Predictions of a model fitted to DFT for real and hypothetical materials (not simulated directly):

Calculations on amorphous Si65Mg35 oxynitride with 18% N with an ML model of a learned potential yield a ρ of 2.63 g/cc.

With ML-r2SCAN, we obtain for CaBi6O4(VO4)4 (P-1) (at 300 K) a κ_L (isotopically pure) of 1.03 W/mK.

Calculations on Hg2CdTe2Se(100) (Imm2) with ML-r2SCAN+rVV10 yield a valence band maximum below the vacuum level of 5.38 eV.

Calculations on Si15TcS32 (Cm) with ML-HSE06 yield a predicted E_gap of 2.01 eV.

Calculations on LiTh3Ta3Ni3O6(1-10) (P1) with ML-r2SCAN yield a r2SCAN-calculated adsorption energy E_ads for OH of -2.14 eV.

With ML-r2SCAN+U, we obtain for Hf3Mg8Be4Ni6O24 (Pmmn) a ΔH_f of -2.71 eV atom⁻¹.

Calculations on ScPS4 (2L) with ML-r2SCAN+rVV10 (remark: this method failed a lab check) yield an interlayer separation energy of 0.229 J m-2.

With ML-HSE06 + spin-orbit coupling, we obtain for Mg0.125Zn0.875O/Al0.375Ga0.625N on GaN(0001) (remark: this method failed a lab check) a conduction band offset ΔE_c (positive if lower in Mg0.125Zn0.875O) of 0.63 eV.

Calculations on Tl2YNpSe4 (P2/m) with ML-r2SCAN+rVV10 yield an electron effective mass of 0.95 m0.

With ML-r2SCAN, we obtain for ZrTi2Ni5SnAsP4 (Amm2) a bulk modulus B of 158 GPa.

Calculations on largely disordered Al3Pd on amorphous HfO2 with 4.5 O/nm² between them with ML-r2SCAN (remark: a learned potential made the glass; this method failed a lab check) yield an effective workfunction Φ_eff of 3.49 eV.

Calculations on CsK8Br (R-3m) with ML-r2SCAN yield an intraband plasma frequency of 3.20 eV.